Estimated by a model fitted to DFT

With estimated r2SCAN+rVV10, we obtain for Na (110) on Ca (110) an ideal work of separation (W_sep) of 0.64 J/m^2.
With estimated r2SCAN+rVV10, we obtain for P63/mcm Sc5Si3(0001) on P63/mmc Os(0001) an ideal work of separation (W_sep) of 4.26 J/m^2.
With estimated r2SCAN+rVV10, we obtain for La4Ti3O12 (0001) on GaS (0001) an ideal work of separation (W_sep) of 0.36 J/m^2.
Calculations on PtSb (10-10) on NbIr3 (100) with estimated r2SCAN+rVV10 yield an ideal work of separation (W_sep) of 3.11 J/m^2.
With estimated r2SCAN+rVV10, we obtain for Cmcm NiB(110) on Fm-3m TiN(100) an ideal work of separation (W_sep) of 2.33 J/m^2.
Calculations on Cmcm ZrSi(001) on I4/mmm Sr4As2O(001) with estimated r2SCAN+rVV10 (remark: this method failed a lab check: work of separation) yield an ideal work of separation (W_sep) of 1.21 J/m^2.
With estimated r2SCAN+rVV10, we obtain for YCo5 (10-10) on AgInTe2 (110) (remark: this method failed a lab check: work of separation) an ideal work of separation (W_sep) of 1.9 J/m^2.
Calculations on hexagonal Co (0001) on Pt (100) with estimated r2SCAN+rVV10 yield an ideal work of separation (W_sep) of 4.65 J/m^2.